A fitted model's guesses for known or invented materials (not calculations)

We ran ML-r²SCAN+rVV10 on CsBr3 (I4/mmm) (temp. 300 K) and found that its isotopically pure κ_ph is 0.46 W/(m·K).
When the Al (111)/monolayer MoSSe (Se side down) junction is calculated with ML-r²SCAN+rVV10, the W_ad (unrelaxed) is 0.41 J m-2.
When Zr (0001) bonded to LiNbO3 (11−20) (lithium niobate structure) is calculated with ML-r²SCAN+rVV10 (remark: this method failed a lab check), the work of separation W_sep is 3.00 J m-2.
We ran ML-DFT-r2SCAN on Sr4Ti2As2Se5 (P-31m) and found that its bulk resistivity at room temperature is 92 μΩ·cm.